Estimates, from a fitted model

Columns: ML-estimated dielectric constant; ML-estimated melting temperature [kelvin]; ML-estimated bulk modulus [gigapascals]
PrCrGe3Bi4O15, 27.0, 1448, 86
Br8Na3SmSn, 11.2, 692, 17.1
CaTa2ZnO7, 29.4, 1766, 135
LaNdO3, 28.7, 2478, 132
CoSi5Ni6BiO19, 9.2, 1618, 160
GaAgS1.8O0.2, 9.0, 1205, 66
Na2MnC2O6, 7.9, 1059, 70
AgBr0.4Cl0.6, 11.4, 692, 42.3